However they are worded, all statements below give machine-learned estimates of the named method's results, not calculations or measurements. Some random noise has been added.

In the ML-estimated r²SCAN+rVV10 description of the rhodium(001)/polar orthorhombic hafnia-structured zirconia(100) interface after the addition of fluorine at a dose of 6.8e14 cm^-2 (remark: this method failed a lab check: a work of adhesion's change between two substrates), the relaxed work of separation is 2.3 J/m^2.
For a system consisting of the tungsten(110)/lanthanum aluminate (11-20) interface with an amount of chlorine equivalent to 1/2 ML (remark: this method failed a lab check: a work of adhesion's change between two substrates), the ML-estimated r²SCAN+rVV10 relaxed separation work (lower of the values for leaving the impurity on the film or on the substrate) is 0.4 J/m^2.
This section concerns the bismuth(0001)/yttrium oxyfluoride (0001) stack with 9.8e14 fluorine atoms per square centimetre between the layers (remark: not checked against measurements), whose separation energy per unit area (after relaxation, impurity kept on the side that minimizes the energy) in ML-estimated r2SCAN is 0.5 J/m^2.
Checked the ML-estimated r²SCAN+rVV10 relaxed work of separation (cost per unit area of detaching the film, with the impurity on the more favourable face) for the interface between nickel monoaluminide (110) and WSi-ended pentatungsten trisilicide (110) containing chromium at 1/2 monolayer coverage (remark: this method has passed no lab check, and failed one on pairs that react) and got about 3.47 J/m^2.
